Machine-learning estimates, not calculations

1. sinoite (disilicon dinitride oxide), defect pair of a Ga dopant on a Si site and interstitial Na: estimated HSE06 (remark: shallow levels aren't counted) transition level above valence band (+1/0) 0.18 eV
2. cubic indium monophosphide [F-43m, no. 216], defect pair of a Cd dopant on an In site and a F dopant on a P site: ML-HSE06 (remark: shallow levels aren't counted) transition level above valence band (+1/-1) 1.31 eV
3. cubic gallium monophosphide, defect pair of a La dopant on a Ga site and interstitial Li: ML-predicted HSE06 binding energy (positive if they attract) (La_Ga(0) + Li_i(+1) → La_Ga–Li_i(+1)) 0.18 eV
4. anatase titanium(IV) oxide, $\mathrm{Ta_{i}}$ migration, doubly positive: estimated r²SCAN migration barrier 1.52 eV
5. argutite (germanium(IV) oxide), defect pair of a Cd dopant on a Ge site and interstitial Cu: ML-estimated HSE06 binding energy (positive if they attract) (between neutral defects) 5.6 eV
6. CuAu-I ordered InGaAs2 [P-4m2], Si on In's site next to interstitial Fe, an ordered alloy: surrogate HSE06 binding energy (positive if they attract) (Fermi level at mid-gap) -0.2 eV
7. beta-trisilicon tetranitride [P6$_{3}$/m, no. 176], defect pair of a P dopant on a Si site and a Zr dopant on a Si site: surrogate HSE06 binding energy (positive if they attract) (P_Si(-1) + Zr_Si(0) → P_Si–Zr_Si(-1)) 1.01 eV
8. monoclinic zirconium(IV) oxide [P2$_{1}$/c, no. 14], defect pair of a Sc dopant on a Zr site and interstitial Co: ML-HSE06 (remark: shallow levels aren't counted) transition level above valence band (-1/-2) 5.01 eV